Properties predicted by machine learning for real and hypothetical materials:

At the ML-r2SCAN+rVV10 level, a β-TeO3(10-11)/monoclinic La2Si2O7(001) stack (remark: this method failed a lab check) shows a W_sep of 2.00 J/m2.
According to ML-r2SCAN+rVV10, a cubic Si(111)/wurtzite-stannite Cu2HgSiS4(010) stack (remark: this method failed a lab check) has a W_sep of 1.38 J/m2.